Output of a DFT surrogate for materials that may not exist:

## monolayer BiOBr on Cu(111)
ML-r²SCAN+rVV10 with HSE06 band edges results
remark: this method failed a lab check
n-type Schottky barrier height: -0.41 eV

## ZrSiSe–1L-WS2 interface
ML-r²SCAN+rVV10 with HSE06 band edges results
remark: this method failed a lab check
n-type Schottky barrier height: 1.16 eV

## Ti (10-10)–1L-PtSe2 interface
ML-r²SCAN+rVV10 with HSE06 band edges results
remark: this method failed a lab check
n-type Schottky barrier height: 1.77 eV

## monolayer WS2 on Cu(110)
ML-r²SCAN+rVV10 with HSE06 band edges results
remark: this method failed a lab check
n-type Schottky barrier height: 0.56 eV

## monolayer Bi2Te3 on Ir(110)
ML-r²SCAN+rVV10 with HSE06 band edges results
remark: this method failed a lab check
n-type Schottky barrier height: -0.52 eV

## NbSe2–1L-ZrS3 interface
ML-r²SCAN+rVV10 with HSE06 band edges results
remark: this method failed a lab check
n-type Schottky barrier height: 1.06 eV

## TaC (100)–1L-SnSe interface
ML-r²SCAN+rVV10 with HSE06 band edges results
remark: this method failed a lab check
n-type Schottky barrier height: 0.36 eV

## Ru (0001)–1L-α-In2Se3 (octahedral In down) interface
ML-r²SCAN+rVV10 with HSE06 band edges results
remark: this method failed a lab check
n-type Schottky barrier height: -0.34 eV

## TaC (100)–1L-h-BN interface
ML-r²SCAN+rVV10 with HSE06 band edges results
remark: this method failed a lab check
n-type Schottky barrier height: 2.00 eV

## monolayer α-In2Se3 (tetrahedral In down) on PdTe2
ML-r²SCAN+rVV10 with HSE06 band edges results
remark: this method failed a lab check
n-type Schottky barrier height: 0.70 eV

## TiN (100)–1L-GaSe interface
ML-r²SCAN+rVV10 with HSE06 band edges results
remark: this method failed a lab check
n-type Schottky barrier height: 0.26 eV

## Sc (10-10)–1L-MoSe2 interface
ML-r²SCAN+rVV10 with HSE06 band edges results
remark: this method failed a lab check
n-type Schottky barrier height: 0.95 eV

## Ti2CCl2–1L-HfSe2 interface
ML-r²SCAN+rVV10 with HSE06 band edges results
remark: this method failed a lab check
n-type Schottky barrier height: 0.25 eV

## 1T-TaS2–1L-ZrS2 interface
ML-r²SCAN+rVV10 with HSE06 band edges results
remark: this method failed a lab check
n-type Schottky barrier height: 0.35 eV

## monolayer antimonene on Zn(0001)
ML-r²SCAN+rVV10 with HSE06 band edges results
remark: this method failed a lab check
n-type Schottky barrier height: 0.71 eV

## TaSe2–1L-Sb2Te3 interface
ML-r²SCAN+rVV10 with HSE06 band edges results
remark: this method failed a lab check
n-type Schottky barrier height: 0.56 eV

## HfTe2–1L-BiOI interface
ML-r²SCAN+rVV10 with HSE06 band edges results
remark: this method failed a lab check
n-type Schottky barrier height: 0.05 eV

## ZrSiSe–1L-HfS2 interface
ML-r²SCAN+rVV10 with HSE06 band edges results
remark: this method failed a lab check
n-type Schottky barrier height: 0.29 eV

## IrO2 (110)–1L-WSi2N4 interface
ML-r²SCAN+rVV10 with HSE06 band edges results
remark: this method failed a lab check
n-type Schottky barrier height: 2.16 eV

## Pd (110)–1L-α-In2Se3 (tetrahedral In down) interface
ML-r²SCAN+rVV10 with HSE06 band edges results
remark: this method failed a lab check
n-type Schottky barrier height: 0.51 eV

## Ti2CCl2–1L-BiOCl interface
ML-r²SCAN+rVV10 with HSE06 band edges results
remark: this method failed a lab check
n-type Schottky barrier height: 0.04 eV

## Ir (110)–1L-InSe interface
ML-r²SCAN+rVV10 with HSE06 band edges results
remark: this method failed a lab check
n-type Schottky barrier height: 0.70 eV

## monolayer ZrNCl on In(001)
ML-r²SCAN+rVV10 with HSE06 band edges results
remark: this method failed a lab check
n-type Schottky barrier height: 0.18 eV

## Ru (10-10)–1L-SnS interface
ML-r²SCAN+rVV10 with HSE06 band edges results
remark: this method failed a lab check
n-type Schottky barrier height: 0.50 eV

## HfTe2–1L-GeS interface
ML-r²SCAN+rVV10 with HSE06 band edges results
remark: this method failed a lab check
n-type Schottky barrier height: 1.72 eV

## monolayer PdS2 on NbN(100)
ML-r²SCAN+rVV10 with HSE06 band edges results
remark: this method failed a lab check
n-type Schottky barrier height: 0.80 eV

## Pt (100)–1L-GeS interface
ML-r²SCAN+rVV10 with HSE06 band edges results
remark: this method failed a lab check
n-type Schottky barrier height: 0.97 eV

## TiC (100)–1L-WSSe (S side down) interface
ML-r²SCAN+rVV10 with HSE06 band edges results
remark: this method failed a lab check
n-type Schottky barrier height: 0.58 eV

## Nb2CS2–1L-WSi2N4 interface
ML-r²SCAN+rVV10 with HSE06 band edges results
remark: this method failed a lab check
n-type Schottky barrier height: 2.37 eV

## Cu (110)–1L-α-In2Se3 (tetrahedral In down) interface
ML-r²SCAN+rVV10 with HSE06 band edges results
remark: this method failed a lab check
n-type Schottky barrier height: 0.17 eV

## VN (100)–1L-MoSSe (S side down) interface
ML-r²SCAN+rVV10 with HSE06 band edges results
remark: this method failed a lab check
n-type Schottky barrier height: 0.20 eV

## NiSi2 (111)–1L-ZrNCl interface
ML-r²SCAN+rVV10 with HSE06 band edges results
remark: this method failed a lab check
n-type Schottky barrier height: 0.25 eV